Machine-learning estimates, not calculations

baddeleyite-type HfO2, Br_O-N_O complex by ML-HSE06 (remark: shallow levels aren't counted) => 0/-2 charge-state transition energy above the VBM 5.42 eV
α-Al2O3, W on Al's site next to interstitial O by surrogate HSE06 (remark: shallow levels aren't counted) => transition level above valence band (-3/-4) 7.88 eV
zinc-blende silicon carbide, complex of a K atom occupying a C lattice site and a vanadium atom occupying a Si lattice site by surrogate DFT-HSE06 (remark: shallow levels aren't counted) => E(+3/+4) - E_VBM 0.07 eV
β-Ga2O3 (C2/m), substitutional selenium on the oxygen sublattice next to the oxygen vacancy by ML-predicted HSE06 (remark: shallow levels aren't counted) => thermodynamic +2/0 level above the valence band 2.9 eV
α-quartz SiO2, Be_i-H_i complex by estimated HSE06 (remark: shallow levels aren't counted) => thermodynamic +3/+1 level above the valence band 2.16 eV
zinc-blende GaAs, first-neighbour pair formed by Cl substituting for As and a single Al atom replacing Ga by ML-HSE06 (remark: shallow levels aren't counted) => +2/0 ionization level above the VBM 0.9 eV